# Learned estimates of DFT results for possibly hypothetical materials (not simulated directly)

With ML-r2SCAN meta-GGA, we obtain for Na2DyPuAgS5 (P21212) an effective mass (holes) of 1.5 mₑ.
Calculations on Rb2Al2As2O (C2/m) with ML-r²SCAN+rVV10 yield an effective mass (holes) of 1.1 mₑ.
Calculations on MgMnI4 (C2/m) with ML-r²SCAN+U+rVV10 yield an effective mass (holes) of 1.1 mₑ.
With ML-r2SCAN meta-GGA, we obtain for NaMgC₂F₁₁ (C2/m, #12) an effective mass (holes) of 18 mₑ.
With ML-r²SCAN, without spin-orbit coupling, averaged at 300 K, over all directions, we obtain for Hf₂Cu₃Si₄O₁₅ (Pnma, #62) a direction-averaged hole mass of 14 mₑ.
Calculations on Zr2Cl3Br3 (P-62m) with ML-r²SCAN+rVV10 yield an effective mass (holes) of 0.3 mₑ.
With ML-r²SCAN+rVV10, we obtain for SeCl4 (P212121) an effective mass (holes) of 4 mₑ.
Calculations on Ni2CeF6 (P-1) with ML-r2SCAN meta-GGA yield an effective mass (holes) of 47 mₑ.